Rough figures, taken from calculations and perturbed at random

monoclinic HfO2 [P21/c], Al on Hf's site next to Zr on Hf's site
functional: approximate HSE06 hybrid DFT
E_bind ((Al_{Hf}-Zr_{Hf})^0 from Al_{Hf}^0 + Zr_{Hf}^0, positive = bound): -0.06 eV